Estimated by a model fitted to DFT

| Compound | Space group | System | Functional | Result |
|---|---|---|---|---|
| 3C-SiC | F-43m | nearest-neighbor pair of a Se_Si substitution and a Hf atom occupying a C site | surrogate HSE06 | neutral-state association energy 1.26 eV |
| α-GaN | - | F on the N sublattice adjacent to a single Ag atom replacing Ga | ML-estimated HSE06 | neutral binding energy 5.73 eV |
| monoclinic HfO2 | - | vacancy of O next to interstitial Cu | estimated HSE06 | binding energy (positive if they attract) (between neutral defects) 1.71 eV |